Predictions of a model fitted to DFT:

H5 Mn2 N3 [P-1, No. 2] by ML-r2SCAN+rVV10 → bulk modulus 38.3 GPa
Ga2 O9 Sc4 [P2_1/c, No. 14], (11-1) slab by ML-RPBE → RPBE Ead(OH) 0.77 eV
Y2Th4Mg11SiC2 [I-4m2] by ML-DFT-r2SCAN → estimated band gap Eg 0.00 eV
Mo, dilute W impurity by ML-DFT-r2SCAN → enthalpy of dissolution of the solute from its elemental form -0.18 eV
Co2 K1 Se3 [Cmcm, No. 63] by ML-r2SCAN+rVV10 → ħω_p 1.07 eV
Rh(111) on top of SrHfO3(001) by ML-r2SCAN+rVV10 with HSE06 band edges → Schottky barrier Φn 2.48 eV
SrSnO3/LaAl0.5Sc0.5O3 on BaTiO3(001) by an ML model of a dielectric-dependent hybrid + spin-orbit coupling (remark: this method failed a lab check) → conduction band offset ΔEc (positive if lower in SrSnO3) 2.49 eV
largely disordered LaZn electrode on a-ZrO2, with 7 interfacial O atoms per nm² by ML-DFT-r2SCAN (remark: a learned potential made the glass) → unrelaxed Wad 3.84 J/m^2
KB5C [P4mm], (110) surface, from the bulk band edges by ML-DFT-HSE06 → ionization potential 4.13 eV
ordered Sr0.75Ca0.25TbAl [P6_3/mmc, No. 194], (10-12) slab by ML-DFT-r2SCAN → E_vac − EF 2.83 eV
As [R-3m], dilute Sb solute by ML-r2SCAN+rVV10 → enthalpy of dissolution of the solute from its elemental form 0.29 eV
amorphous Si74Sr19Mg7 oxynitride with 15% N by ML-r2SCAN+rVV10 (remark: a learned potential made the glass) → Young's modulus of elasticity 82 GPa
S2 Zr1 [P-3m1, No. 164], F_S by ML-r2SCAN+rVV10 with HSE06 band edges (remark: further charges may be stable) → transition level ε(+1/0) measured from the VBM 1.66 eV
In2 N1 [P-31m, No. 162], N vacancy hopping, path: the easiest by ML-r2SCAN on a learned potential's paths → migration energy 1.55 eV
bilayer La2TeI2 by ML-r2SCAN+rVV10 (remark: this method failed a lab check) → separation energy per unit area 0.206 J/m^2
Bi1 P2 S7 Tl1 [P2_1/c, No. 14], Vac_S^{×}, S-rich by ML-DFT-r2SCAN → formation enthalpy 1.03 eV